Approximate values: calculated results with some random noise added.

Within the approximate HSE approximation, the binding energy (positive if they attract) (S_O(+4) + Zr_Hf(0) → S_O–Zr_Hf(+4)) for S on O's site next to Zr on Hf's site in monoclinic HfO2 (P21/c) takes the value 0.22 eV.
According to approximate r²SCAN+rVV10 with HSE06 band edges, the conduction offset (film less substrate) for a Zn2PN3(100) (Cmc2_1)/strontium metaantimonate (10-11) (P-31m) junction equals about 2.0 eV.
The lowest energy found relative to the nearest pair (charge -3, 5.67 Å apart) for the In_Ga-V_Ga associate in zinc-blende gallium arsenide (remark: In_Ga–v_Ga can rearrange into a lower defect), according to approximate r²SCAN, is about 0.4 eV.
Here the binding energy (positive if they attract) (between neutral defects) for the B_Si-Hf_Si associate in beta-silicon nitride is given by approximate HSE as 0.77 eV.
